Estimates for ideal, clean interfaces

Crystal  Functional  W<sub>sep</sub> [J/m2]
Pt<sub>2</sub>Ge<sub>3</sub>(100) on Cu(110)  ML-r2SCAN+rVV10  2.86
V<sub>3</sub>Ge(100) on Ti<sub>3</sub>Al(10-10)  ML-r2SCAN+rVV10  4.46
AgGaTe<sub>2</sub>(110) on TiO<sub>2</sub>(100) [P4<sub>2</sub>/mnm]  ML-r2SCAN+rVV10  0.48
monoclinic MoO<sub>2</sub>(10-1) on PdCoO<sub>2</sub>(0001)  ML-r2SCAN+rVV10  2.69